Surrogate-model predictions

When Te on O's site next to a vacancy of O in monoclinic HfO2 (space group P21/c) is calculated with ML-estimated HSE06, the Fermi-level-dependent binding energy at the conduction band's bottom is 1.24 eV.